Learned estimates of DFT results for known or invented materials (not simulated directly):

Sc2OCl3 (space group C2/m), at 300 K | ML-r2SCAN+rVV10 | frequency below which heat is carried (50%) 61.1 cm-1
Sr6La2Zn3In12Au (space group Pmn21) | ML-r²SCAN | net moment 0.000 μB per atom
CaLaPS (space group R3m), at 300 K | ML-r2SCAN+rVV10 | lattice thermal conductivity 7.4 W/(m K)
Y4AgScO (space group Cmcm) | ML-r²SCAN | states at the Fermi level 0.81 per eV per atom
CuGaS2(103) on top of NaCl(110), fit 3 | ML-r2SCAN+rVV10 with HSE06 band edges | conduction offset (film less substrate) -1.30 eV
C12H9Cl2N5OZn2 (space group C2/c) | ML-r2SCAN+rVV10 shifted to the HSE06 gap | direct absorption at 589 nm 0.0 per μm
Li2NiPt (space group P3m1) | ML-r²SCAN | transverse sound speed 2.20 km/s
CuZn(110)/NbN(001) | ML-r2SCAN+rVV10 (remark: this method failed a lab check) | contact angle 82 degrees